# Approximate values from a learned model for real and hypothetical materials

[ML-r2SCAN] Si(110) with a TiN overlayer, with interfacial Sb: interface energy E_int = 1.78 J m⁻²
[ML-HSE06 + spin-orbit coupling] junction between Cd0.375Hg0.625Te and Cd0.875Zn0.125Te, coherently strained to (001)-oriented MgTe (remark: this method failed a lab check): valence band offset of Hg0.625Cd0.375Te with respect to Zn0.125Cd0.875Te = 0.32 eV
[ML-r2SCAN] RuAl on Si(001), with segregated S: interface energy E_int = 0.17 J m⁻²
[ML-r2SCAN] CsNaRe2O8 (space group #164): estimated band gap = 4.93 eV
[ML-r²SCAN with HSE06's shift] amorphous Hf–W–O (28.2 at.% Hf, 3.8 at.% W and 67.9 at.% O) (remark: a learned potential made the glass; this method failed a lab check): estimated optical band gap E_g from the Tauc plot = 4.26 eV
[ML-r²SCAN with HSE06 band edges] SnHfO4 (space group #65), Hf on the Sn site (HfSn) (remark: further charges may be stable): trap level E_t − E_v (+/0) = 0.46 eV
[ML-r2SCAN] YSc3Ga4Mo3Pt5 (space group #38): shear modulus = 68 GPa
[ML-r²SCAN+rVV10] Ag(001) on V-ended V3Si(111) (A15 structure) (remark: this method failed a lab check): ideal work of separation = 2.60 J m⁻²